glassy silicon yttrium aluminum oxide (Si₀.₅₅Y₀.₃₂Al₀.₁₃O₁.₇₇₅) was studied in ML-r²SCAN (remark: a learned potential made the glass), where its formation energy equals -3.23 eV/atom.
amorphous S53La36Ti11 oxynitride with 40% N was studied in ML-r²SCAN (remark: a learned potential made the glass), where its formation energy equals -2.15 eV/atom.
Within ML-r²SCAN, amorphous Si62La34Ti4 oxide (remark: a learned potential made the glass) is found to have a formation energy of -3.23 eV/atom.
Within ML-r²SCAN, glassy silicon scandium tantalum oxide (Si₀.₃₈Sc₀.₃₆Ta₀.₂₆O₁.₉₅) (remark: a learned potential made the glass) is found to have a formation energy of -3.17 eV/atom.